Rough figures, taken from calculations and perturbed at random

According to approximate r2SCAN, vacancy-mediated nitrogen diffusion in ZnSe (space group F-43m) (zinc-blende, on Se's site, paired with a vacancy of Se, charge -1) has a kinetic barrier to long-range diffusion (in all three dimensions) of 2.71 eV. At the approximate HSE06 level, the Be-on-Si substitution immediately neighbouring one Ga atom in place of a host Si atom in 4H-SiC shows an association energy for Be_Si(-2) + Ga_Si(-1) → Be_Si–Ga_Si(-3) of -0.68 eV. According to approximate HSE06, the F_O-Fe_Ga complex in monoclinic Ga2O3 has a binding energy (positive if they attract) (F_O(+1) + Fe_Ga(0) → F_O–Fe_Ga(+1)) of -0.33 eV. At the approximate HSE06 level, N on O's site next to a vacancy of O in HfSiO4 (space group I41/amd) shows an energy released by the reaction N_O(-1) + v_O(0) → N_O–v_O(-1) of 0.41 eV. At the approximate HSE06 level, a B_N substitution paired with an O_N substitution in h-BN (space group P63/mmc) shows a +1/0 ionization level above the VBM of 2.22 eV. According to approximate HSE06, substitutional B on the C site and an empty C lattice site on neighbouring sites in C (space group Fd-3m) has a ε(0/-1) referenced to the valence band edge of 1.63 eV. At the approximate r2SCAN level, Ru on the Mo site paired with a Mo vacancy in Mo (space group Im-3m) (bcc) shows an energy barrier for diffusion (excluding formation) (in all three dimensions) of 1.17 eV. According to approximate HSE06, N on the O sublattice and interstitial Cu side by side in m-HfO2 has a ε(+1/0) above the valence band maximum of 2.56 eV. According to approximate HSE06, a nearest-neighbor pair of Ti substituting for Al and Be substituting for Al in wurtzite AlN has a transition level above valence band (-1/-2) of 5.36 eV. According to approximate HSE06, Al on In's site next to N on O's site in bixbyite In2O3 has a 0/-1 thermodynamic level below the CBM of 0.32 eV. According to approximate HSE06, C substituting for S with substitutional Ta on the W site as its nearest neighbour in bulk 2H-WS2 has a binding energy (positive if they attract) (Fermi level at the conduction band's bottom) of -0.74 eV. At the approximate HSE06 level, Sr on Hf's site next to Y on Zr's site in HfZrO4 (space group Pc) (an ordered alloy) shows a ε(-1/-3) above the valence band maximum of 0.88 eV.